fcc copper, dilute W impurity
functional: ML-r2SCAN meta-GGA
heat of solution from its element: 2.58 eV